Estimates from a network trained on simulations for real and hypothetical materials:

compound & space group & case & functional & remark & result \\
\hline
P63/mmc Er(0001) on F-43m CdTe(100) & - & - & ML-r²SCAN+rVV10 with HSE06 band edges & this method failed a lab check; 4f levels left out & φ$_{Bn}$ 0.19 eV \\
PbTiO$_{3}$/BiGa$_{x}$Lu$_{1-x}$O$_{3}$ (x = 0.5) heterostructure grown on PrScO$_{3}$(001) & - & - & an ML model of a dielectric-dependent hybrid + spin-orbit coupling & this method failed a lab check & hole barrier from the first layer into the second layer 0.24 eV \\
Co6S7 & P-1 & (001) surface & ML-RPBE & - & oxygen adsorption energy calculated with the RPBE functional 1.57 eV \\
HfPd2Ga5 & Immm & (130) surface & ML-DFT (r2SCAN) & - & E$_{ads}$(C) from r2SCAN 2.69 eV \\
ordered Mg$_{0.25}$Zn$_{0.75}$O & Pmn2$_{1}$ & molybdenum substitutional on oxygen (MoO) & ML-r²SCAN with HSE06 band edges & further charges may be stable & E(0/-1) - E$_{VBM}$ 3.16 eV \\
Au$_{3}$Mn$_{4}$Pd(103) surface & I4/mmm & - & ML-DFT (r2SCAN) & - & work function φ 4.23 eV \\
As$_{4}$ErSm$_{2}$Y & P2/m & neutral samarium monovacancy (VSm), Sm-rich conditions & ML-DFT (r2SCAN) & - & formation energy E$_{f}$ 6.84 eV \\
ordered Hf$_{0.75}$Zr$_{0.25}$ & Imm2 & - & ML-DFT (r2SCAN) & - & predicted VBM–CBM gap 0.00 eV \\